Q: What does ML-r²SCAN+rVV10 with HSE06 band edges give for Zn substituting for Cu (Zn_Cu) in Cu2Ga2Te3S [#5] (remark: further charges may be stable)?
A: The (+/0) thermodynamic transition level above the valence band edge is 1.40 eV.

Task: estimate the ML-r²SCAN with HSE06 band edges result for a F vacancy (V_F) in LaSnTeWO6F3 [#4] (remark: further charges may be stable).
Answer: (+/0) thermodynamic transition level above the valence band edge 2.97 eV

Q: What does ML-HSE06 give for O on N's site in Ga27As26N [P1] (remark: further charges may be stable)?
A: The (+/0) thermodynamic transition level above the valence band edge is 0.90 eV.

Task: estimate the ML-r²SCAN+rVV10 with HSE06 band edges result for an As-on-In antisite defect (As_In) in Sr3In2As4 [#15] (remark: further charges may be stable).
Answer: (+/0) thermodynamic transition level above the valence band edge 0.28 eV

Q: What does ML-HSE06 give for Li substituting for Ca (Li_Ca) in Ca2TiSnSi2O10 [#2] (remark: further charges may be stable)?
A: The (+/0) thermodynamic transition level above the valence band edge is 0.65 eV.

Q: What does ML-HSE06 give for the H interstitial (H_i) in aluminum niobate [#12] (remark: further charges may be stable)?
A: The (+/0) thermodynamic transition level above the valence band edge is 4.05 eV.

Q: What does ML-r²SCAN with HSE06 band edges give for C substituting for Mg (C_Mg) in magnesium gallate [#74] (remark: further charges may be stable)?
A: The (+/0) thermodynamic transition level above the valence band edge is 3.82 eV.

Q: What does ML-r²SCAN+rVV10 with HSE06 band edges give for Fe substituting for W (Fe_W) in tungsten disulfide [#194] (remark: further charges may be stable)?
A: The (+/0) thermodynamic transition level above the valence band edge is 0.17 eV.

Q: What does ML-r²SCAN with HSE06 band edges give for a Gd self-interstitial (Gd_i) in rhombohedral gadolinium oxyfluoride (remark: further charges may be stable)?
A: The (+/0) thermodynamic transition level above the valence band edge is 5.16 eV.

Task: estimate the ML-HSE06 result for Bi substituting for Si (Bi_Si) in barium metasilicate [#19] (remark: further charges may be stable).
Answer: (+/0) thermodynamic transition level above the valence band edge 2.96 eV

Q: What does ML-r²SCAN with HSE06 band edges give for a vanadium-on-Y antisite defect in yttrium orthovanadate [#141] (remark: further charges may be stable)?
A: The (+/0) thermodynamic transition level above the valence band edge is 2.18 eV.

Task: estimate the ML-DD-RSH-CAM result for the H interstitial (H_i) in copper aluminum oxide [#194] (remark: further charges may be stable).
Answer: (+/0) thermodynamic transition level above the valence band edge 1.14 eV

Task: estimate the ML-r²SCAN with HSE06 band edges result for O substituting for N (O_N) in Mg2NbN3 [#15] (remark: further charges may be stable).
Answer: (+/0) thermodynamic transition level above the valence band edge 2.22 eV

Task: estimate the ML-r²SCAN with HSE06 band edges result for F substituting for O (F_O) in double perovskite Sr2DyNbO6 (remark: further charges may be stable; 4f levels left out).
Answer: (+/0) thermodynamic transition level above the valence band edge 4.32 eV

Task: estimate the ML-r²SCAN with HSE06 band edges result for N substituting for Se (N_Se) in magnesium selenide [#225] (remark: further charges may be stable).
Answer: (+/0) thermodynamic transition level above the valence band edge 0.28 eV

Q: What does ML-DD-RSH-CAM give for interstitial Se in KSbSe2 [Pnma] (remark: further charges may be stable)?
A: The (+/0) thermodynamic transition level above the valence band edge is 0.50 eV.